Estimated by a model fitted to DFT

formula & system & theory & defect-pair binding energy for Fe_Hf(-1) + Ta_Hf(+1) → Fe_Hf–Ta_Hf(0) [eV] \\
\hline
monoclinic HfO2 & tantalum on the hafnium site beside iron replacing a hafnium atom & ML-HSE06 & 0.29 \\